At the ML-r2SCAN+rVV10 level, the (001) surface of KTlH4 [I41/a] shows a surface formation energy of 0.20 J/m^2.